Y2MgGeO6 in R-3 by ML-r²SCAN -> effective mass of holes 1.6 m_0
tetragonal RbMg₄As₃ in P4/mmm, No. 123 by ML-r²SCAN -> static dielectric constant ε0 14
orthorhombic Ag₂Mg₃O₄ in Pmmm, No. 47 by ML-r²SCAN -> estimated band gap Eg 0.7 eV
CuScZrS3 in P21 by ML-r²SCAN -> electronic part of the relative permittivity (εel) 14
tetragonal Sr₃Cu₃Si₅Au₄ in P4̄m2, No. 115, neutral vacant Sr site (Va_Sr), μ_Sr at the Sr-rich limit by ML-PBEsol -> E_f 3.8 eV
orthorhombic EuMn₂O₈ in Amm2, No. 38 by ML-r²SCAN+rVV10 (remark: without LO-TO splitting) -> highest-frequency Γ mode without LO–TO splitting 1046 cm⁻¹
glassy Ti₀.₅₂Hf₀.₄₂Ta₀.₀₆O₂.₀₃ by ML-r²SCAN (remark: a learned potential made the glass) -> dielectric constant κ (static) 24
glassy Zr₀.₈₄Ga₀.₁₆O₁.₉₂ by ML-r²SCAN+rVV10 (remark: a learned potential made the glass) -> density ρ 5.5 g/cm^3
Au5Sn on CdTe(001) by ML-r²SCAN -> γ_int 0.3 J/m2
glassy As₁₃Ge₆₉Te₁₈ by ML-r²SCAN+D3 (remark: a learned potential made the glass) -> ΔE_form 0.0 eV atom⁻¹
Ca3AlO in Pm-3m by ML-PBEsol+SOC -> intrinsic resistivity at 300 K 30 uOhm cm
cubic ThC in Fm3̄m, No. 225 by ML-r²SCAN -> intrinsic resistivity at 300 K 59 uOhm cm
ZrGa₂/Ge(111) by ML-r²SCAN with HSE06 band edges (remark: this method failed a lab check) -> ΦBn 0.4 eV
monoclinic Ca₂DyNbO₆ in P2₁/c, No. 14, neutral vacant Nb site (Va_Nb), μ_Nb at the Nb-rich limit by ML-r²SCAN -> E_f 16.4 eV
Zr₃Cu₄Si₂/c-BN(001) by ML-r²SCAN with HSE06 band edges (remark: this method failed a lab check) -> ΦBn 3.2 eV
La3SmFe6Br2O14 in Pnma by ML-r²SCAN+U and HSE06 -> electronic part of the relative permittivity (εel) 5.0